Estimated by a model fitted to DFT

estimated hybrid DFT (HSE06) run on α-Al2O3 [R-3c], Nb on Al's site next to Zn on Al's site finished: binding energy (positive if they attract) (Fermi level at mid-gap) = 0.83 eV
estimated hybrid DFT (HSE06) run on cassiterite (stannic oxide), Ge_Sn-Ca_Sn pair finished: binding energy (positive if they attract) (Ca_Sn(-1) + Ge_Sn(0) → Ca_Sn–Ge_Sn(-1)) = 0.52 eV